# Predictions of a model fitted to DFT for real and hypothetical materials (not first-principles results)

Q: What does ML-r2SCAN+rVV10 give for ordered GaAs$_{0.25}$P$_{0.75}$ [Amm2, No. 38]?
A: The κ$_L$ (avg., isotopically pure, 300 K, r2SCAN-BTE) is 51 W/(m·K).